ML-r²SCAN+rVV10 gives BiTlS2 (R-3m) (at 300 kelvin) a k_L (no isotope scattering) of 1.2 W/m-K.
ML-r²SCAN+rVV10 gives GaZnAgTe3 (I-42d) (temperature: 300) a mean κ_lat at 300 K with no phonon–isotope scattering (r2SCAN phonon BTE) of 2.7 W/m-K.
ML-r2SCAN gives AsP (F-43m) (at 300 kelvin) a k_L (no isotope scattering) of 33 W/m-K.
ML-r²SCAN+rVV10 predicts that Sr12Si2GeTe3S2O (C2/c) has a mean κ_lat at 300 K with no phonon–isotope scattering (r2SCAN phonon BTE) of 1.0 W/m-K.
ML-r2SCAN gives SnAl2Ag2S6 (C2/m) a mean κ_lat at 300 K with no phonon–isotope scattering (r2SCAN phonon BTE) of 4 W/m-K.
ML-r2SCAN gives ScRbO2 (R-3m) (at 300 kelvin) a k_L (no isotope scattering) of 8 W/m-K.
ML-r2SCAN predicts that InLiSiS4 (I-4) (at 300 kelvin) has a k_L (no isotope scattering) of 6 W/m-K.
ML-r²SCAN+rVV10 gives ThNa6K2Te6 (R-3) (at 300 kelvin) a k_L (no isotope scattering) of 1.1 W/m-K.